Rough figures, taken from calculations and perturbed at random

With approximate HSE06, we obtain for Te migration by the vacancy mechanism in SiC (F-43m) (3C, on Si's site, paired with a vacancy of Si, charge 0) (remark: r2SCAN's barrier changed by +0.47 eV from the smaller supercell to the larger, so it may not be converged in the cell's size; The program warned of excitonic_instability at the lowest form or on the highest hop, so an electronic state may not be the lowest; At the highest saddle the closed shell isn't the lowest electronic state) a migration barrier (in all three dimensions) of 5.5 eV.
With approximate HSE06, we obtain for a complex of a Li-for-Ga substitution and a Sn-for-Ga substitution in beta-Ga2O3 (C2/m) a binding energy (positive if they attract) (Li_Ga(-1) + Sn_Ga(+1) → Li_Ga–Sn_Ga(0)) of 0.64 eV.
With approximate HSE06, we obtain for a complex of a Sc-for-Al substitution and a Ti-for-Al substitution in 2H-AlN a binding energy (positive if they attract) (Sc_Al(0) + Ti_Al(-1) → Sc_Al–Ti_Al(-1)) of 0.29 eV.
Calculations on a complex of a Nb-for-Hf substitution and the O vacancy in monoclinic HfO2 with approximate HSE06 yield a transition level below conduction band (-2/-3) of 0.43 eV.
Calculations on a complex of a P-for-N substitution and interstitial Ga in α-GaN with approximate HSE06 yield a binding energy (positive if they attract) (P_N(0) + Ga_i(+1) → P_N–Ga_i(+1)) of 0.81 eV.
Calculations on a complex of a Ge-for-Al substitution and an Y-for-Al substitution in α-Al2O3 with approximate HSE06 yield a binding energy (positive if they attract) (between neutral defects) of -0.06 eV.
With approximate HSE06, we obtain for C on O's site next to Nb on Zr's site in monoclinic ZrO2 (P21/c) (remark: the host may rearrange around C_O–Nb_Zr(+5); C_O–Nb_Zr(+5) may not be converged) a transition level above valence band (+5/+3) of 2.4 eV.